{"compound": "YLi2KP2", "space_group": "P-3m1", "method": "ML-r2SCAN+rVV10", "electron effective mass [m_e]": 0.64}
{"compound": "NpRh2K2S6", "space_group": "C2/m", "system": "(100) face, from the bulk band edges", "method": "ML-hybrid DFT (HSE06)", "ionization potential [eV]": 4.05}